Compound & Symmetry & Functional & Remark & Result \\
\hline
Sn(100)/ZrN(110) & - & ML-r2SCAN+rVV10 & this method failed a lab check & work of interfacial separation per unit area 2.1 J/m2 \\
Fd-3m LuRh2(110) on P2/c GdTaO4(001) & - & ML-r2SCAN+rVV10 & this method failed a lab check & interface separation energy 2.0 J/m2 \\
In0.4375Ga0.5625As0.5Sb0.5–AlSb heterointerface grown on AlAs0.1875Sb0.8125(110) & - & ML-HSE06 + SOC & this method failed a lab check & valence band offset E_v(In0.4375Ga0.5625As0.5Sb0.5) − E_v(AlSb) 0.1 eV \\
SnCaCu2Se4 & No. 12 & ML-r2SCAN+rVV10 & - & heat of formation -0.7 eV/atom \\